Within an ML model of the study of a defect (r²SCAN, against HSE06's band edges), a chlorine interstitial (Cl$_{\mathrm{i}}$) in Ca$_2$ZnO$_3$ [C2/c, no. 15] (remark: further charges may be stable) is found to have a formation energy of the defect with the Fermi level at mid-gap, under growth conditions that favour it of 3.63 eV.
Within an ML model of the study of a defect (r²SCAN+rVV10, against HSE06's band edges), a hydrogen interstitial (H$_{\mathrm{i}}$) in Sc$_2$TeS$_2$ [Immm, no. 71] (remark: further charges may be stable) is found to have a formation energy of the defect with the Fermi level at mid-gap, under growth conditions that favour it of 1.25 eV.
Within ML-r²SCAN+rVV10 with HSE06 band edges, an aluminum dopant on a magnesium site (Al$_{\mathrm{Mg}}$) in Ba$_2$MgBiSb [Cmc2$_1$, no. 36] (optimal growth conditions for forming the defect) (remark: further charges may be stable) is found to have a defect formation energy with E$_F$ halfway between the VBM and CBM of 0.33 eV.
Within an ML model of the study of a defect (r²SCAN, against HSE06's band edges), a vanadium dopant on a technetium site in Li$_5$TcN$_4$ [Pmmn, no. 59] (remark: further charges may be stable) is found to have a formation energy of the defect with the Fermi level at mid-gap, under growth conditions that favour it of 1.66 eV.
Within ML-r²SCAN+rVV10 with HSE06 band edges, a silver dopant on a thallium site (Ag$_{\mathrm{Tl}}$) in TlBi$_2$In$_3$S$_9$ [P2$_1$/m, no. 11] (optimal growth conditions for forming the defect) (remark: further charges may be stable) is found to have a defect formation energy with E$_F$ halfway between the VBM and CBM of 0.48 eV.
Within an ML model of the study of a defect (r²SCAN, against HSE06's band edges), a boron interstitial (B$_{\mathrm{i}}$) in Mn$_2$BeGeTe$_4$ [I$\bar{4}$, no. 82] (remark: further charges may be stable) is found to have a formation energy of the defect with the Fermi level at mid-gap, under growth conditions that favour it of 3.09 eV.
Within ML-r²SCAN with HSE06 band edges, La on Sr's site in SrMg(GeO3)2 [P-1] (in the growth that favours it most) (remark: further charges may be stable) is found to have a defect formation energy with E$_F$ halfway between the VBM and CBM of -0.75 eV.
Within an ML model of the study of a defect (r²SCAN+rVV10, against HSE06's band edges), interstitial Cu in Bi3SbTe6 [P21/m] (remark: further charges may be stable) is found to have a formation energy of the defect with the Fermi level at mid-gap, under growth conditions that favour it of 0.28 eV.